Estimates, from a fitted model

Columns: ML-estimated bandgap [electron volts]; ML-estimated Debye temperature [kelvin]
AgBiS4Ti: 0.90, 218
Cs2BaNb2Se11: 1.51, 155
triclinic Hg3As2H44O30 (P-1): 4.30, 265
HgSe0.06S0.94: 1.23, 150
Cd2TeO: 1.06, 164
Nb0.94Pt0.06O0.89N: 1.91, 564
Zn3AsP (Pm-3m): 0.92, 296
Ag2SnTe3: 0.23, 144
Y2.9In0.1Al5O12: 6.27, 724
Sr2Ti2SnSiO10: 3.48, 472
Sr0.95Ba0.05Mg2N2: 2.76, 541
Ba2Zn0.97Cd0.03Sb2: 0.74, 191
KNbAs1.4Se0.6O7: 3.32, 320
Rb2SnBr3F3: 3.29, 152
CsBaBr3: 6.43, 142
Cs3In2Br9: 3.54, 118
BaInSe3: 2.05, 186
SrSm2S4: 2.77, 279
Cu1.8142Ag0.1158Zn0.98Si1.03Se4: 2.24, 266
Cd0.99Hg0.01S: 2.37, 214
Ta1.53As0.47CrO4Cl: 1.63, 344
Cu2WCrO7: 1.74, 412
SrBeSiC4S10: 3.59, 254
Cs2In2TeS3: 2.78, 148